However they are worded, all statements below give machine-learned estimates of the named method's results, not calculations or measurements. Some random noise has been added.

The total complex binding energy (summed formation energies of the neutral constituents minus that of the neutral cluster) obtained with surrogate HSE06 for the C2S2V cluster in diamond-cubic Ge (Fd-3m) is about 5.2 eV.
Method: surrogate HSE06; property: E_bind (neutral defects, energy released on pairing); structure: a pair made of substitutional Te and Ru at an interstitial site in α-germanium; value: about 1.1 eV.
If you need the interfacial segregation energy for an interstitial hydrogen atom at the interface of lead on SiGe(110) (remark: an idealized interface), surrogate r2SCAN gives -1.23 eV.
Entry for the Ge_Si substitutional defect at the plane of contact between lanthanum and silicon(110) (remark: an idealized interface): surrogate r2SCAN segregation energy (best interface site versus semiconductor bulk, negative values favour pile-up) = -0.2 eV.
At the surrogate HSE06 level, the binding energy of the complex (neutral pair from neutral constituents, positive means attraction) for As on O's site next to Ca on Si's site in ZrSiO4 (I41/amd) is 4.7 eV.
